The room-temperature ML-estimated atomic volume for CAsHO3NF6 is approximately 12.6 Å³ per atom.
Summary
H9OsI2C7 [Pnma]
ML-estimated atomic volume: 13.59 Å³